# Approximate values from a learned model for real and hypothetical materials (not simulated directly)

With ML-r2SCAN meta-GGA, we obtain for V6Al3Hf7Ge6N3 (P63/mmc, #194) a transverse elastic wave velocity v_t of 3.35 km/s.
Calculations on Ca2RuAu (Pmc21) with ML-r2SCAN meta-GGA yield a second-order elastic constant C44 of 28.6 GPa.
With ML-r2SCAN meta-GGA, we obtain for BaZrSn (P213) a second-order elastic constant C44 of 24.2 GPa.
With ML-r2SCAN meta-GGA, we obtain for Ba7NbFr6O18 (R-3, #148) a highest LO phonon frequency at Γ of 696 1/cm.